Surrogate-model predictions for materials that may not exist (not calculations):

Calculations on AlGeS3 (P-31m) with ML-r2SCAN+rVV10 yield a maximum phonon frequency of 465 cm^-1.
Calculations on a (110)-oriented Mo6ZrNa8O24 surface (C2/m) (from the bulk band edges) with ML-HSE06 yield an E_vac − E_CBM of 3.01 eV.
With ML-r2SCAN, we obtain for AlEuBa2O5 (P21) a ΔH_f (incl. SOC) of -3.16 eV per atom.
With ML-r2SCAN, we obtain for Zn5FeSc6 (Immm) a ρλ product along the best axis of 12.7 ×10⁻¹⁶ Ω m².